compound; symmetry; case; functional; remark; result
Ba2GeB2O7; P-42_1m; -; ML-r2SCAN meta-GGA; -; elastic shear modulus 60 GPa
R-3m NaTmS2(10-14)/Fd-3m Ge(110) interface, lattice match 3; -; -; ML-r²SCAN+rVV10; this method failed a lab check; W_sep 0.58 J/m2
Ni3Bi4(NbO4)6; P-1; (001) surface, from the bulk band edges; ML-r²SCAN+U; -; E_vac − E_VBM 6.08 eV
Al3Ca2Cl13; R-3m; -; ML-G0W0 with spin-orbit coupling; -; estimated band gap 8.72 eV
In3Sr; P6_3/mmc; -; ML-r2SCAN meta-GGA; without LO-TO splitting; highest Γ-point phonon frequency 135 cm-1
Pmc2_1 ScAlN2(100) [wurtzite (11-20)]/P4/mmm K2PdCl4(201) heterojunction; -; -; ML-r²SCAN+rVV10 with HSE06 band edges; -; E_v(ScAlN2) - E_v(K2PdCl4) 1.83 eV
Al3Sc(111) on Sr-ended SrMoO3(001) (cubic perovskite structure); -; -; ML-r²SCAN+rVV10; this method failed a lab check; W_sep 1.18 J/m2
amorphous boron-carbon-nitrogen-hydrogen (20 at.% B, 28 at.% C, 25 at.% N and 27 at.% H, 2.696 g/cm3); -; -; ML-r2SCAN meta-GGA; a learned potential made the glass; static dielectric constant 7.43
BaAgInTe2; R3m; (11-20) surface; ML-r2SCAN meta-GGA; -; surface energy per unit area 0.32 J/m2
P3_121 GaPO4(10-12)/Fd-3m Si(111) heterojunction; -; -; ML-r²SCAN+rVV10 with HSE06 band edges; -; E_v(GaPO4) - E_v(Si) -3.99 eV
Fe6YLa2C3 (0001) surface; R-3m; -; an ML model of the study of adsorption in HSE06 (starting from r²SCAN's structures); -; ΔE_ads(CO) at the HSE06 level -2.37 eV
LaY3S6; R-3; at 300 K; ML-r2SCAN meta-GGA; -; k_L (no isotope scattering) 3.4 W/m-K